* Bi on InGaAs2(001): ML-DFT (r2SCAN) interfacial energy per unit area (γ_int) 0.55 J/m²
* beryllium on top of 6H-SiC (0001): ML-DFT (r2SCAN) interfacial energy per unit area (γ_int) 2.05 J/m²